According to ML-DFT (r2SCAN), amorphous Co71P13Nb11C5 (remark: a learned potential made the glass) has a formation energy per atom of -0.05 eV atom⁻¹.
According to ML-r2SCAN+rVV10, melt-quenched amorphous Ni₀.₅₅B₀.₀₈C₀.₃₁N₀.₀₆ (ρ = 1.776 g/cm³) (remark: a learned potential made the glass) has a formation energy per atom of 0.35 eV atom⁻¹.